hexagonal CdS(10-10)/BaHfN2(001) interface, coincidence cell 2 by ML-r²SCAN+rVV10 with HSE06 band edges -> valence-band edge of CdS above that of BaHfN2 -1.46 eV
Pn-3m Cu2O(111) on P-4m2 AlInP2(112) [zincblende (110)] by ML-r²SCAN+rVV10 with HSE06 band edges -> valence-band edge of Cu2O above that of AlInP2 0.04 eV
I4/mmm Th2N2Te(102) on F-43m BN(100) by ML-r²SCAN+rVV10 with HSE06 band edges -> valence-band edge of Th2N2Te above that of BN 1.26 eV
LiCl(100)/BaAgSb(10-10) interface by ML-r²SCAN+rVV10 with HSE06 band edges -> valence-band edge of LiCl above that of BaAgSb -4.83 eV